Sc2Ir2Pd3Rh [P-31m] by ML-HSE → estimated bandgap 0.00 eV